A fitted model's guesses for real and hypothetical materials (not calculations):

a largely disordered NiCd gate on Al2O3, with 2 interfacial O atoms per nm² was studied in ML-r2SCAN (remark: a learned potential made the glass; this method failed a lab check), where its effective work function equals 4.63 eV. Within ML-r2SCAN, a Cd3W gate on SiO2 (remark: a learned potential made the glass; this method failed a lab check) is found to have an effective work function of 3.81 eV. Within ML-r2SCAN, an Ir3Cd gate on Al2O3 (remark: a learned potential made the glass; this method failed a lab check) is found to have an effective work function of 4.29 eV. Within ML-r2SCAN, a Pt3Be gate on SiO2 (remark: a learned potential made the glass; this method failed a lab check) is found to have an effective work function of 5.00 eV. an Ag3Zr gate on HfO2 was studied in ML-r2SCAN (remark: a learned potential made the glass; this method failed a lab check), where its effective work function equals 3.73 eV. a HfV gate on Al2O3, with 2 interfacial O atoms per nm² was studied in ML-r2SCAN (remark: a learned potential made the glass; this method failed a lab check), where its effective work function equals 3.58 eV. a Pb3Lu gate on Al2O3 was studied in ML-r2SCAN (remark: a learned potential made the glass; this method failed a lab check), where its effective work function equals 3.77 eV. Within ML-r2SCAN, crystalline Sc on amorphous Al2O3 (remark: a learned potential made the glass; this method failed a lab check) is found to have an effective work function of 3.35 eV. Within ML-r2SCAN, a crystalline TiN gate on HfSiO4 (remark: a learned potential made the glass; this method failed a lab check) is found to have an effective work function of 3.93 eV. Within ML-r2SCAN, a crystalline HfTi gate on ZrO2, with 2 interfacial O atoms per nm² (remark: a learned potential made the glass; this method failed a lab check) is found to have an effective work function of 3.51 eV. Within ML-r2SCAN, an Y3Zr gate on HfSiO4 (remark: a learned potential made the glass; this method failed a lab check) is found to have an effective work function of 3.71 eV. a largely disordered HfRu gate on Al2O3, with 4.5 interfacial O atoms per nm² was studied in ML-r2SCAN (remark: a learned potential made the glass; this method failed a lab check), where its effective work function equals 4.01 eV.